Machine-learning estimates, not calculations

Calculations on Fm3̄m PtIn₂(111) grown on I4/mmm TiAl₃(001) with ML-r2SCAN+rVV10 yield a work per unit area to separate the interface into two free surfaces of 2.27 J m⁻².
Calculations on Fm3̄m HoAs(100) grown on C222₁ BaNb₂O₆(021) with ML-r2SCAN+rVV10 (remark: this method failed a lab check: work of separation) yield a work per unit area to separate the interface into two free surfaces of 0.69 J m⁻².
With ML-r2SCAN+rVV10, we obtain for Ru(0001) on ReB2(11−20) (rhenium diboride structure) (remark: this method has passed no lab check, and failed one on pairs that react) a reversible work per unit area to separate the interface into two free surfaces of 5.46 J m⁻².
With ML-r2SCAN+rVV10, we obtain for P6₃/mmc Zr₂InN(0001) grown on Pm3̄m AuZn(100) a work per unit area to separate the interface into two free surfaces of 3.47 J m⁻².
With ML-r2SCAN+rVV10, we obtain for Pm3̄m Ni₃Ge(110) grown on Pm3̄m CoAl(110) a work per unit area to separate the interface into two free surfaces of 4.33 J m⁻².
Calculations on Pm3̄m Ti₃AlC(100) grown on Pna2₁ ZnCl₂(100) with ML-r2SCAN+rVV10 (remark: this method failed a lab check: work of separation) yield a work per unit area to separate the interface into two free surfaces of 1.17 J m⁻².
With ML-r2SCAN+rVV10, we obtain for Cmcm ScSi(010) on R-3m YOF(0001) (remark: this method failed a lab check: work of separation) a work per unit area to separate the interface into two free surfaces of 0.68 J m⁻².
With ML-r2SCAN+rVV10, we obtain for I4/mcm Ta₂Si(211) grown on I4̄ Ti₃Ge(110) a work per unit area to separate the interface into two free surfaces of 3.69 J m⁻².